Estimated by a model fitted to DFT

We ran ML-estimated HSE06 on W on Hf's site next to interstitial Cu in HfO2 (space group Pca21) (remark: shallow levels aren't counted) and found that its trap level Et − Ev (4+/3+) is 1.76 eV. When a Ti–Ti defect pair (Ti_{Si}–Ti_{Si}) in 4H-silicon carbide (space group P63mc) is calculated with ML-predicted HSE06 (remark: shallow levels aren't counted), the acceptor ionization energy (0/-) is 2.85 eV. We ran ML-HSE06 on a Be–Zn defect pair (Be_{Al}–Zn_{Al}) in alpha-alumina (remark: shallow levels aren't counted) and found that its acceptor ionization energy (0/-) is 1.31 eV. We ran surrogate HSE06 on a Cl–Be defect pair (Cl_{O}–Be_{i}) in monoclinic zirconia (remark: shallow levels aren't counted) and found that its trap level Et − Ev (3+/+) is 4.06 eV. When a Li–vacancy defect pair (Li_{Ga}–V_{Ga}) in wurtzite gallium nitride is calculated with surrogate HSE06 (remark: shallow levels aren't counted), the trap level Et − Ev (2-/3-) is 2.37 eV.